A fitted model's guesses for known or invented materials (not simulated directly)

monoclinic H2MgO2 (space group P21/c, no. 14) was studied in ML-DFT-r2SCAN, where its bulk modulus B equals 71 GPa. amorphous Sm0.8Si0.2O1.37N0.15 on GaAs was studied in ML-r2SCAN with hybrid band edges (remark: a learned potential made the glass; this method failed a lab check; 4f levels left out), where its conduction band offset (Sm0.8Si0.2O1.37N0.15 minus GaAs) equals 2.0 eV. Within ML-DFT-HSE06, trigonal CsFeO8W2 (space group P-3, no. 147) is found to have a predicted VBM–CBM gap of 4.1 eV. Within ML-DFT-r2SCAN, monoclinic C11Pa2Sb6Sc6 (space group C2/m, no. 12) is found to have a modulus of elasticity in shear of 40 GPa. trigonal GeTaV (space group P3, no. 143) was studied in ML-DFT-r2SCAN, where its resistivity ρ at 300 K equals 77 μΩ cm. Cs2Au2S3 (space group C2/c) was studied in ML-r2SCAN and r2SCAN+rVV10, where its static εr equals 7. Within ML-DFT-r2SCAN, a-Hf0.55Te0.26Si0.12Zr0.07Ox (remark: a learned potential made the glass) is found to have a dielectric constant κ (static) of 16. Within ML-r2SCAN+rVV10 with HSE06 band edges, Pbcm TlF(100) on Cmcm Ta3N5(110) is found to have a valence band discontinuity ΔEv (positive if higher in TlF) of -1.1 eV. the CdS/Al0.5Ga0.5As0.4375Sb0.5625 heterojunction, pseudomorphic on InP(001) was studied in ML-HSE06 with spin–orbit coupling (remark: this method failed a lab check), where its valence band discontinuity ΔEv (positive if higher in CdS) equals -1.7 eV. GePSe (space group Pnna) was studied in ML-DFT-r2SCAN, where its predicted VBM–CBM gap equals 2.0 eV. Within ML-r2SCAN+rVV10 with HSE06 band edges, Ta (110) on a ZnF2 (110) substrate is found to have a ΦBn of 1.4 eV. Within ML-DFT-r2SCAN, monoclinic CoGa5LaZn6 (space group P2/m, no. 10) is found to have a resistivity ρ at 300 K of 30 μΩ cm.